ML estimates for real and hypothetical materials (not simulated directly):

compound & symmetry & functional & ε_inf \\
\hline
SrCaHgGe & P4/nmm & ML-r2SCAN & 27.5 \\